Rough figures, taken from calculations and perturbed at random

With approximate HSE06, we obtain for a nearest-neighbor pair of a Zr atom occupying a Si site and B on the Si site in α-quartz SiO2 (remark: the host may rearrange around B_Si–Zr_Si(+1)) a binding energy of the complex formed via B_Si(+1) + Zr_Si(0) → B_Si–Zr_Si(+1) of 1.02 eV.

With approximate HSE06, we obtain for a single B atom replacing Si directly beside Ga substituting for Si in 4H-SiC a ε(-1/-2) − E_V of 0.63 eV.